Surrogate-model predictions

{"compound": "alpha-quartz SiO2", "system": "missing O atom next to a Li interstitial", "method": "surrogate HSE06", "remark": "shallow levels aren't counted", "0/-1 level relative to the VBM [eV]": 6.63}
{"compound": "baddeleyite-type HfO2", "system": "Se_O substitutional defect directly beside a single Na interstitial", "method": "ML-HSE06", "remark": "shallow levels aren't counted", "transition level for +3/+1 relative to the VBM [eV]": 1.66}